ML estimates for real and hypothetical materials (not simulated directly):

ZnTa2N4 [R-3] / ML-r2SCAN meta-GGA / elastic shear modulus 33 GPa
BaMn2TiSi2O10 [P21/m] / ML-r²SCAN+U / CBM effective mass 4 m0
Ta₂Te₃ (201̄) [C2/m]/LaCd (111) [Pm3̄m] / ML-r²SCAN+rVV10 (remark: this method failed a lab check) / ideal work of separation 1.5 J/m2
Ag₉ReO₂F₁₉ [P1, no. 1] / ML-r²SCAN+rVV10 / hole mass 8 m0
amorphous Sb53Ag10Se37 / ML-r²SCAN+rVV10 (remark: a learned potential made the glass) / Young's modulus E 28 GPa
CRhZn₂ [Pmmn, no. 59] / ML-r2SCAN meta-GGA / ħω_p 4.9 eV
barium cadmium tantalate [P3̄m1, no. 164], V_O (q = 0), O-rich conditions / ML-r2SCAN meta-GGA / defect formation energy 5.3 eV
potassium pentafluoroantimonate(III) [Cmcm, no. 63] / ML-r2SCAN meta-GGA / high-frequency dielectric constant 2.2
MgF₂ (110) [P4₂/mnm]/BaSnO₃ (110) [Pm3̄m] heterointerface, coincidence cell 2 / ML-r²SCAN+rVV10 with HSE06 band edges / valence band lineup (MgF₂ measured from BaSnO₃) -2.9 eV
ScNi/4H-SiC (0001̄) Schottky contact / ML-r²SCAN with HSE06 band edges (remark: this method failed a lab check) / Ec − EF at the interface 1.3 eV
β-sodium gallate / ML-DD-r²SCANH with spin-orbit coupling / predicted electronic band gap 6.7 eV
a-Si–Sc–O–N (32.5 at.% Si, 5.3 at.% Sc, 40.4 at.% O and 21.8 at.% N) / an ML model of a learned potential / ρ_mass 2.7 g/cm^3